Properties predicted by machine learning (not calculations)

amorphous ErTmSe3/gallium nitride by ML-r2SCAN with hybrid band edges (remark: a learned potential made the glass; this method failed a lab check; 4f levels left out) → electron barrier 0.95 eV
monoclinic Zn3Cr2O9 [P21/m], V_Zn defect, at the defect's most favorable μ limit by ML-r2SCAN with HSE06 band edges (remark: further charges may be stable) → formation energy with Fermi level in mid gap 2.51 eV